interface between Ce (001) and LaScO3 (001) by ML-r2SCAN+rVV10 with HSE06 band edges => electron barrier 1.30 eV